Estimated by a model fitted to DFT

Compound & Symmetry & Case & Functional & Remark & Result \\
\hline
wurtzite ZnO & - & C at a site normally held by O as a nearest neighbour of one B atom in place of a host Zn atom & ML-HSE06 & shallow levels aren't counted & position of the +3/+1 level above the VBM 0.73 eV \\
rock-salt MgO & - & C on O's site next to interstitial F & ML-predicted HSE06 & - & complex binding energy, C_O(+2) + F_i(-1) → C_O–F_i(+1) 3.05 eV \\
HfZrO4 & Pc & Al replacing a Hf atom next to Lu at a Hf site, an ordered alloy & surrogate HSE06 & shallow levels aren't counted & ε(0/-2) referenced to the valence band edge 1.47 eV \\
ZnTe & - & Hf(Zn) diffusing via V(Zn) with charge 0, zinc-blende & surrogate HSE06 & - & diffusion barrier 1.52 eV \\
4H-SiC & - & scandium on the silicon site next to a manganese interstitial & ML-predicted HSE06 & - & energy gain upon Sc_Si(-1) + Mn_i(+1) → Sc_Si–Mn_i(0) 1.11 eV \\
monoclinic HfO2 & - & Ni_Hf substitutional defect next to a single Hf atom replacing O & estimated HSE06 & - & Fermi-level-dependent binding energy at the host's own trapped hole's level 1.17 eV \\
wurtzite GaN & - & nearest-neighbor pair of an extra, interstitial C atom and Hf substituting for Ga & ML-estimated HSE06 & - & association energy for Hf_Ga(+1) + C_i(+1) → Hf_Ga–C_i(+2) -0.23 eV \\
θ-Al2O3 & C2/m & fluorine at an oxygen site paired with iron in place of one aluminum atom & estimated HSE06 & - & binding energy (positive if they attract) (F_O(+1) + Fe_Al(+1) → F_O–Fe_Al(+2)) -0.54 eV \\
BN & F-43m & complex of a Mo atom occupying a B site and a Cu atom at an interstitial site & ML-estimated HSE06 & - & binding energy with pair and constituents neutral 2.34 eV \\
β-Ga$_{2}$O$_{3}$ & - & diffusion of interstitial vanadium, singly positive & surrogate DFT-r2SCAN & - & migration barrier 0.71 eV \\
zinc-blende GaAs & F-43m & substitutional magnesium on the gallium sublattice beside substitutional silver on the gallium sublattice & ML-HSE06 & - & binding energy for Ag_Ga(-1) + Mg_Ga(-1) → Ag_Ga–Mg_Ga(-2) -0.16 eV \\
wurtzite AlN & P63mc & Cr interstitial beside Hf at an Al site & ML-estimated HSE06 & shallow levels aren't counted & E(0/-1) − E_VBM 5.14 eV \\
InGaZnO4 & P2/m & Mn on Zn's site next to a vacancy of In, an ordered alloy & ML-HSE06 & shallow levels aren't counted & -2/-3 level, VBM-referenced 2.24 eV \\
monoclinic ZrO2 & - & first-neighbour pair formed by Mn at a site normally held by Zr and the Ca_Zr substitutional defect & ML-HSE06 & - & binding energy of the pair in charge state -3 -0.12 eV \\
Si2N2O & Cmc21 & C_O-Mg_Si complex & surrogate HSE06 & - & binding energy for C_O(0) + Mg_Si(0) → C_O–Mg_Si(0) 2.35 eV \\
InP & F-43m & interstitial Cd diffusion, zinc-blende, charge +2 & estimated r2SCAN & - & long-range migration barrier 0.76 eV \\
diamond-cubic Ge & - & P occupying one Ge site directly beside the Cr_i defect & ML-predicted HSE06 & - & E_B (neutral) 0.27 eV \\
zircon, ZrSiO4 & - & Al_Zr-Ti_Zr complex & estimated HSE06 & shallow levels aren't counted & ε(-2/-3) referenced to the valence band edge 6.31 eV \\
zircon-type HfSiO4 & - & In_Hf-Y_Hf complex & ML-HSE06 & - & energy lowering upon pairing, In_Hf(0) + Y_Hf(-1) → In_Hf–Y_Hf(-1) 0.05 eV \\
hexagonal La2O3 & - & Mo on La's site next to interstitial Cl & ML-HSE06 & shallow levels aren't counted & transition level for 0/-1 relative to the VBM 4.01 eV \\
α-quartz SiO2 & - & interstitial Na next to interstitial Na & ML-predicted HSE06 & - & binding energy at E_F = mid-gap -1.08 eV \\
Si & - & defect pair of vanadium in an interstitial position and a substitutional Ge impurity & ML-hybrid DFT (HSE06) & - & pair binding energy ((Ge$_\text{Si}$–vanadium$_\text{i}$)$^{••}$ from Ge$_\text{Si}^{×}$ + vanadium$_\text{i}^{••}$, energy cost of separating the pair) 0.01 eV \\
bulk 2H-MoS2 & - & Si_S-N_i complex & estimated HSE06 & - & binding energy with pair and constituents neutral 1.65 eV \\
bixbyite In2O3 & - & complex of Hf replacing an In atom and a Li atom at an interstitial site & ML-predicted HSE06 & - & binding energy for E_F pinned at mid-gap -0.34 eV \\